Rough figures, taken from calculations and perturbed at random

| Crystal | Symmetry | System | Method | Remark | Transition level above valence band (+2/0) [eV] |
|---|---|---|---|---|---|
| monoclinic HfO2 | P21/c | La on Hf's site next to Si on Hf's site | approximate HSE06 | the host may rearrange around La_Hf–Si_Hf(+2) | 0.32 |